We used a machine-learned model to estimate what the named method would give for every value below; these are not calculations or measurements. Some random noise has been added.

Next is an extra Fe atom between lattice sites at the boundary between Si(111) and a film of CrGe (remark: an idealized interface), where ML-estimated r2SCAN puts the segregation energy (negative when the best interface site is more stable than a site inside the semiconductor) at about -2.48 eV.
Using ML-estimated HSE06, we find that the total binding energy (energy released on assembling the neutral cluster from isolated neutral defects) for the MgAsV cluster in Si (Fd-3m) is 4.55 eV.
The table lists the ML-estimated HSE06 binding energy (separated minus paired, all defects neutral) for an interstitial S atom and a single P atom replacing N in adjacent positions in the AlN lattice as 0.6 eV.
Q: What is the ML-estimated HSE06 pairwise binding energy for bixbyite Y2O3 containing one C atom in place of a host O atom and Mn substituting for Y as nearest neighbours (remark: all defects neutral)? A: 3.5 eV.
Within ML-estimated HSE06, the complex binding energy (sum of the two neutral formation energies minus that of the neutral pair) for the Sc-on-In substitution adjacent to a single Mn interstitial in In2O3 comes to 0.6 eV.
In this work, the binding energy for a defect pair in SiGe with the Fe interstitial next to the W-on-Si substitution (remark: all defects neutral) at the ML-estimated HSE06 level is 2.56 eV.
Within the ML-estimated HSE06 approximation, the pair binding strength (energy by which the neutral pair lies below its separate neutral constituents) for the Li-on-Ge substitution in the first coordination shell of one Pt atom in place of a host Si atom in SiGe (F-43m) takes the value about 2.0 eV.
In ML-estimated r2SCAN, the relaxed separation work associated with Zr-ended aluminium diboride-type ZrB2(0001) coated with CuAu(101), with S at a dose of 7.7e14 cm^-2 at the boundary (remark: not checked against measurements) is 0.4 J/m².
ML-estimated HSE06 | the 1NN complex of a vacant O site with B on the Al sublattice in θ-Al2O3 | neutral binding energy (referenced to the two isolated neutral defects, positive if pairing is favoured) | 0.48 eV
Note on a substitutional N atom at the plane of contact between Ga and Si(110) (remark: an idealized interface): segregation energy (best interface site versus semiconductor bulk, negative values favour pile-up) with ML-estimated r2SCAN is -2.1 eV.
When InGaAs2 (P-4m2) containing Fe occupying one In site and interstitial S as nearest neighbours is treated with ML-estimated HSE06, the neutral-pair binding energy (positive when the pair is more stable than its separate neutral parts) is 1.1 eV.
Question: For the Ir(111)/Ni2B(101) (CuAl2 structure) boundary decorated with an amount of Al equivalent to 0.36 ML (remark: this method has passed no lab check, and failed one on pairs that react), what is the interfacial work of separation in ML-estimated r2SCAN+rVV10? Answer: 4.10 J/m2.
